Estimates only: a machine-learned model predicted what each named method would give, and no value below is a calculation or measurement. Some random noise has been added.

The short answer is that the ML-predicted r²SCAN segregation energy (negative when the best interface site is more stable than a site inside the semiconductor) for the Sb_Si substitutional defect where Zr5Te4 meets Si (110) (remark: an idealized interface) is -0.8 eV.
ML-predicted r²SCAN segregation energy (dopant energy at the best interface site minus that inside the semiconductor) for the scandium interstitial where a-Al0.5Ca0.5O0.91N0.23 meets Si3Ge (001) (remark: an idealized interface; a learned potential made the glass): about -1.9 eV.
In this work, the binding energy (positive if they attract) (between neutral defects) for a defect pair of a substitutional fluorine impurity at the arsenic site and a substitutional niobium impurity at the gallium site in cubic gallium(III) arsenide at the ML-predicted HSE level is 0.93 eV.
Note on the complex formed when an interstitial nitrogen atom joins a vacant site bordered by one C in substitutional positions in diamond cubic Si (Fd-3m): capture energy (drop in energy on adding one neutral interstitial to the neutral cluster) with ML-predicted HSE is about 4.25 eV.
The stepwise interstitial binding energy obtained with ML-predicted HSE for the chromium interstitial held at a complex of one vacancy and two B on adjoining lattice sites in diamond-cubic Ge (remark: all defects neutral) is 3.9 eV.
Next is an extra carbon atom between lattice sites at an interface site in the Ti2In5/SiGe (100) stack (remark: an idealized interface), where ML-predicted r²SCAN puts the segregation energy (negative when the best interface site is more stable than a site inside the semiconductor) at -3.42 eV.
Question: For an interface between Lu5Si3 and Si (100) containing one sodium atom in an interstitial position (remark: an idealized interface), what is the interfacial segregation energy (energy at the preferred interface site, taking the semiconductor interior as zero) in ML-predicted r²SCAN? Answer: -1.7 eV.
Going by ML-predicted HSE, the association energy (energy released on pairing, with all species neutral) for the Pd_W substitutional defect and arsenic substituting for S in adjacent positions in the monolayer WS2 lattice should be 1.2 eV.
Going by ML-predicted HSE, the defect-defect binding energy for a defect pair in monolayer WS2 with the silver adatom next to the palladium adatom (remark: all defects neutral) should be about 1.8 eV.
